| crystal | symmetry | case | theory | ΔEf [eV] |
|---|---|---|---|---|
| Sr₂NiTeO₆ | C2/m, monoclinic | V_{O}⁰, O-rich limit | ML-r²SCAN | 3.50 |